Machine-learning estimates, not calculations

## zinc-blende gallium phosphide, diffusion of interstitial Sn, neutral charge state
surrogate DFT (r2SCAN) results
migration barrier: 0.83 eV